Machine-learning estimates, not calculations

1. m-zirconia, Mg–Fe defect pair (Mg(Zr)–Fe(i)): ML-hybrid DFT (HSE06) (remark: shallow levels aren't counted) charge-state transition level (0/+1) referenced to the VBM 2.23 eV